Surrogate-model predictions

At the ML-estimated r2SCAN+rVV10 level, R-3 Pd20Te7(01-12) on Im-3m Fe(110) shows a work of separation W_sep of 3.04 J m⁻².
At the ML-estimated r2SCAN+rVV10 level, a film of HfO₂(010) [Pbca] on orthorhombic Sr₃SiO(010) shows a work of separation W_sep of 2.07 J m⁻².
At the ML-estimated r2SCAN+rVV10 level, Pm-3m VIr3(100) on P63mc ZnO(10-10) (remark: this method failed a lab check: work of separation) shows a work of separation W_sep of 2.63 J m⁻².
At the ML-estimated r2SCAN+rVV10 level, a film of cubic VRh₃(111) on cubic Cs₂GeF₆(111) (remark: this method failed a lab check: work of separation) shows a work of separation W_sep of 0.35 J m⁻².
According to ML-estimated r2SCAN+rVV10, a film of tetragonal TbVO₄(100) on tetragonal ZrO₂(101) has a work of separation W_sep of 1.38 J m⁻².
According to ML-estimated r2SCAN+rVV10, a film of tetragonal Sn(100) on orthorhombic Sb₂S₃(100) (remark: this method failed a lab check: work of separation) has a work of separation W_sep of 0.35 J m⁻².
According to ML-estimated r2SCAN+rVV10, a film of monoclinic In₂Si₂O₇(110) on trigonal AgScSe₂(101̄0) has a work of separation W_sep of 1.09 J m⁻².
At the ML-estimated r2SCAN+rVV10 level, a film of cubic La(110) on tetragonal Zr₂Si(101) shows a work of separation W_sep of 2.56 J m⁻².
According to ML-estimated r2SCAN+rVV10, a film of cubic Al(100) on hexagonal NiAs(101̄1) has a work of separation W_sep of 2.48 J m⁻².
According to ML-estimated r2SCAN+rVV10, a film of rhombohedral CsGeI₃(112̄0) on orthorhombic BaI₂(101) has a work of separation W_sep of 0.26 J m⁻².
At the ML-estimated r2SCAN+rVV10 level, Cmcm ScSi(010) on Fm-3m Mg2Ge(110) (remark: this method failed a lab check: work of separation) shows a work of separation W_sep of 1.38 J m⁻².
According to ML-estimated r2SCAN+rVV10, a film of hexagonal VB₂(101̄1) on orthorhombic ZnSb(010) (remark: this method failed a lab check: work of separation) has a work of separation W_sep of 1.52 J m⁻².
According to ML-estimated r2SCAN+rVV10, Fm-3m Co2MnSi(111) on P-3m1 CaMg2Sb2(0001) (remark: this method failed a lab check: work of separation) has a work of separation W_sep of 2.19 J m⁻².
According to ML-estimated r2SCAN+rVV10, Ce(111) on Si-ended Mo₃Si(110) (A15 structure) (remark: this method has passed no lab check, and failed one on pairs that react) has a work of separation W_sep of 3.26 J m⁻².
According to ML-estimated r2SCAN+rVV10, Fm-3m HoTe(100) on P4/mcc NbTe4(100) has a work of separation W_sep of 0.83 J m⁻².
At the ML-estimated r2SCAN+rVV10 level, a film of tetragonal BaNb₄O₆(001) on cubic YIr₂(110) shows a work of separation W_sep of 1.94 J m⁻².
According to ML-estimated r2SCAN+rVV10, a film of cubic TiRe(100) on rhombohedral Bi₂Te₃(0001) (remark: this method failed a lab check: work of separation) has a work of separation W_sep of 2.51 J m⁻².
At the ML-estimated r2SCAN+rVV10 level, Al3Sc(111) on YAlO3(100) (orthorhombic perovskite structure) (remark: this method failed a lab check: a work of adhesion's change between two substrates) shows a work of separation W_sep of 1.47 J m⁻².
At the ML-estimated r2SCAN+rVV10 level, a film of cubic Pd₁₆S₇(110) on tetragonal CuInTe₂(110) (remark: this method failed a lab check: work of separation) shows a work of separation W_sep of 1.53 J m⁻².
According to ML-estimated r2SCAN+rVV10, a film of tetragonal Zr₃Si(110) on cubic LaRh₂(100) has a work of separation W_sep of 3.85 J m⁻².
At the ML-estimated r2SCAN+rVV10 level, P63/mmc Tl(10-11) on P63/mmc BN(0001) (remark: this method failed a lab check: work of separation) shows a work of separation W_sep of 0.39 J m⁻².
According to ML-estimated r2SCAN+rVV10, a film of monoclinic Ni₃Sn₄(100) on cubic La(100) has a work of separation W_sep of 2.89 J m⁻².
At the ML-estimated r2SCAN+rVV10 level, a film of cubic SnTe(110) on HfO₂(110) [Pca2₁] shows a work of separation W_sep of 0.69 J m⁻².
At the ML-estimated r2SCAN+rVV10 level, a film of tetragonal ZnIn₂Se₄(100) on cubic CoAl₂O₄(100) shows a work of separation W_sep of 1.35 J m⁻².
According to ML-estimated r2SCAN+rVV10, a film of cubic ScPt(111) on W(111) [Pm3̄n] has a work of separation W_sep of 4.09 J m⁻².
At the ML-estimated r2SCAN+rVV10 level, a film of tetragonal AgLaOS(001) on hexagonal MoS₂(0001) shows a work of separation W_sep of 0.76 J m⁻².
At the ML-estimated r2SCAN+rVV10 level, a film of cubic C(110) on orthorhombic Sr₃GeO(001) shows a work of separation W_sep of 1.55 J m⁻².
At the ML-estimated r2SCAN+rVV10 level, a film of monoclinic Ag₂ZnSiO₄(010) on tetragonal ZrO₂(100) shows a work of separation W_sep of 1.85 J m⁻².
According to ML-estimated r2SCAN+rVV10, P63/mmc Hf(0001) on P63/mmc CuScO2(11-20) (remark: this method failed a lab check: work of separation) has a work of separation W_sep of 2.52 J m⁻².
At the ML-estimated r2SCAN+rVV10 level, a film of cubic Nb(110) on cubic NdPdBi(110) (remark: this method failed a lab check: work of separation) shows a work of separation W_sep of 2.75 J m⁻².
According to ML-estimated r2SCAN+rVV10, a film of cubic HgF₂(111) on cubic CuCl(111)A has a work of separation W_sep of 0.8 J m⁻².
According to ML-estimated r2SCAN+rVV10, a film of orthorhombic TaIrTe₄(001) on orthorhombic Rb₂S₃(110) (remark: this method failed a lab check: work of separation) has a work of separation W_sep of 0.27 J m⁻².